These calculated values have been blurred a little, so none is exact.

The approximate hybrid DFT (HSE06) functional places the transition level above valence band (+1/0) for yttrium at the hafnium position paired with titanium at the hafnium position in HfO2 (Pca2_1, #29) (remark: the host may rearrange around Ti_Hf–Y_Hf(+1)) at about 0.85 eV.
Here the transition level above valence band (0/-1) for magnesium at the zinc position paired with lithium at the zinc position in GaInO4Zn (P2/m, #10, an ordered alloy) is given by approximate PBE0 as 0.90 eV.
The approximate PBE0 result for the transition level above valence band (+1/0) of hydrogen in an interstitial position paired with an aluminum-site vacancy in rhombohedral perovskite AlLaO3 (remark: the host may rearrange around v_Al–H_i(+1); the host may rearrange around v_Al–H_i(0)) is 1.4 eV.
Within approximate DFT (r2SCAN), the transition level above valence band (0/-1) for C on S's site next to a vacancy of S in 2H-WS2 (P63/mmc) comes to 0.9 eV.
In the case of nitrogen at the oxygen position paired with nitrogen at the oxygen position in GaInO4Zn (P2/m, #10, an ordered alloy), the transition level above valence band (+2/+1) from approximate DFT (r2SCAN) is about 0.9 eV.
System: an oxygen-site vacancy paired with zirconium at the silicon position in alpha-quartz O2Si (remark: Zr_Si–v_O(+2) may not be converged); functional: approximate DFT (r2SCAN); transition level above valence band (+2/0): 2.28 eV.
The entry for iron at the gallium position in β-Ga2O3 (C2/m, #12) records the approximate hybrid DFT (HSE06) transition level above valence band (+1/0) as about 0.62 eV.
For molybdenum at the indium position paired with aluminum at the indium position in cubic In2O3, the transition level above valence band (+2/+1) expected from approximate PBE0 is 3.0 eV.
Checked the approximate hybrid DFT (HSE06) transition level above valence band (-1/-2) for fluorine in an interstitial position paired with a silicon-site vacancy in zinc-blende GeSi (F-43m, #216, an ordered alloy) (remark: v_Si–F_i(-1) can rearrange into a lower defect; v_Si–F_i(-2) can rearrange into a lower defect) and got about 0.3 eV.
Approximate PBE0 predicts the transition level above valence band (+3/+2) for silicon at the yttrium position paired with aluminum at the yttrium position in cubic O3Y2 (remark: the host may rearrange around Al_Y–Si_Y(+3)) to be about 0.86 eV.
If you need the transition level above valence band (-1/-2) for Zn on Si's site next to interstitial Ni in diamond cubic Si (Fd-3m) (remark: at or just beyond a band edge in HSE06), approximate DFT (r2SCAN) gives about 0.91 eV.
Approximate PBE0 predicts the transition level above valence band (0/-1) for Ga on Al's site next to Zn on Al's site in wurtzite AlN (P63mc) to be about 1.06 eV.
Note on an oxygen-site vacancy paired with a magnesium-site vacancy in periclase (MgO): transition level above valence band (0/-1) with approximate hybrid DFT (HSE06) is about 3.98 eV.
Within the approximate hybrid DFT (HSE06) approximation, the transition level above valence band (0/-1) for lanthanum at the hafnium position paired with carbon at the oxygen position in monoclinic HfO2 takes the value about 2.69 eV.
The approximate DFT (r2SCAN) data give the transition level above valence band (-2/-3) for a vacancy of Ge next to interstitial H in diamond-cubic Ge (Fd-3m) as 0.4 eV.
For zinc at the aluminum position paired with gallium at the aluminum position in wurtzite AlN (P6_3mc, #186), the approximate PBE0 transition level above valence band (0/-1) is about 1.25 eV.
For a system consisting of an arsenic antisite on the gallium site paired with an arsenic antisite on the gallium site in cubic AsGa, the approximate DFT (r2SCAN) transition level above valence band (+3/+2) is about -0.02 eV.
